Take the ML-estimated c-axis length of HfMg2Bi2 (space group #164) to be 11.06 angstroms.